Q: What does ML-r2SCAN meta-GGA give for Ta in Al at 700 K?
A: The grain boundary segregation free energy is -0.31 eV.

Task: estimate the ML-r2SCAN meta-GGA result for amorphous Ca48Al37Zr15 oxide (remark: a learned potential made the glass).
Answer: zero-frequency dielectric constant 12.7

Q: What does ML-r2SCAN+rVV10 with HSE06 band edges give for a WB (001) [I41/amd] contact on Ag2SeO4 (001) [Fddd] (remark: this method failed a lab check)?
A: The Schottky barrier to the conduction band is 0.36 eV.

Task: estimate the ML-r2SCAN+rVV10 result for Ca8P21SeI3Cl2 in P213, #198.
Answer: mh 6.2 m0

Q: What does ML-r2SCAN meta-GGA give for the (11-2) surface of Ti2GeSi in P21/m?
A: The surface formation energy is 1.42 J/m2.

Q: What does ML-HSE06 hybrid DFT give for V_F in C8H8F4I2N2 in P-1, #2 (remark: further charges may be stable)?
A: The (1+/0) thermodynamic transition level above the valence band edge is 1.33 eV.

Task: estimate the ML-r2SCAN with HSE06 band edges result for ZrIr3 on InAs(001) (remark: this method failed a lab check).
Answer: Schottky barrier to the conduction band -0.34 eV

Task: estimate the ML-r2SCAN+rVV10 with HSE06 band edges result for a Ba2ZrO4 (110) [I4/mmm]/Ho2O3 (100) [Ia-3] junction (remark: 4f levels left out).
Answer: barrier height for holes going from Ba2ZrO4 to Ho2O3 0.48 eV